# Surrogate-model predictions for real and hypothetical materials (not simulated directly)

ML-r2SCAN with HSE06's shift run on melt-quenched amorphous In₁₈Te₄₁Se₄₁ (at.%) (remark: a learned potential made the glass; this method failed a lab check) finished: predicted optical band gap (Tauc) = 0.78 eV
ML-r2SCAN and HSE06 run on Mg₄V₂In₂Sn₃O₁₆ (space group P6̄, No. 174) finished: high-frequency dielectric constant ε_∞ = 3.89
ML-DFT-r2SCAN run on ScAl₂N₃ (space group Cc, No. 9) (remark: without LO-TO splitting) finished: ω_max(Γ) = 759 cm-1
ML-DFT-r2SCAN run on largely disordered WY on amorphous Al2O3 (remark: a learned potential made the glass; this method failed a lab check) finished: EWF = 3.32 eV
ML-r2SCAN+rVV10 run on GdAsSeS₃ (space group P2₁/m, No. 11) finished: hole effective mass m_p* = 0.98 m_e
an ML model of a dielectric-dependent hybrid + spin-orbit coupling run on β-Al₀.₇₅In₀.₅Ga₀.₇₅O₃/β-Al₁.₂₅In₀.₂₅Ga₀.₅O₃ on β-Al₁.₅In₀.₂₅Ga₀.₂₅O₃(2̄01) (remark: this method failed a lab check) finished: conduction band offset E_c(β-Al₁.₂₅In₀.₂₅Ga₀.₅O₃) − E_c(β-Al₀.₇₅In₀.₅Ga₀.₇₅O₃) = 0.62 eV
ML-DFT-r2SCAN run on Zr5Fe2Pd4 (space group Pbam), (130) surface finished: surface energy = 1.75 J/m²
ML-GW (G0W0@r2SCAN) run on pyrochlore Pt₂Y₂O₇ finished: predicted electronic band gap = 3.14 eV
ML-DFT-HSE06 run on La₂Ge₂Te (space group R3̄m, No. 166) finished: predicted electronic band gap = 0.00 eV
ML-r2SCAN+rVV10 run on Cr(110) on B-ended ReB2(0001) (rhenium diboride structure) (remark: this method failed a lab check) finished: W_sep = 4.34 J/m²
ML-DFT-r2SCAN run on Sr₅Fe₂ (space group C2/c, No. 15) finished: shear modulus = 9.4 GPa
ML-DFT-r2SCAN run on CaZnSi₂O₆ (space group C2/c, No. 15) finished: predicted electronic band gap = 4.98 eV
ML-r2SCAN+rVV10 run on ZrSnTeSe3 (space group P-4m2) finished: bulk modulus = 29.4 GPa
ML-r2SCAN+rVV10 with HSE06 band edges run on CuAu(101) on LaPO4(010) (monazite structure) finished: n-type barrier height = 3.97 eV
ML-r2SCAN+rVV10 run on melt-quenched amorphous (ZrO₂)₀.₅₅₁(La₂O₃)₀.₂₅₄(Nb₂O₅)₀.₁₉₆ (remark: a learned potential made the glass) finished: formation energy per atom (E_form) = -3.51 eV per atom
ML-HSE06 + spin-orbit coupling run on In₀.₁₈₇₅Al₀.₈₁₂₅As₀.₆₂₅Sb₀.₃₇₅/In₀.₁₈₇₅Al₀.₃₁₂₅Ga₀.₅As₀.₁₂₅Sb₀.₈₇₅ on InAs(001) (remark: this method failed a lab check) finished: valence band offset E_v(In₀.₁₈₇₅Al₀.₈₁₂₅As₀.₆₂₅Sb₀.₃₇₅) − E_v(In₀.₁₈₇₅Al₀.₃₁₂₅Ga₀.₅As₀.₁₂₅Sb₀.₈₇₅) = -0.44 eV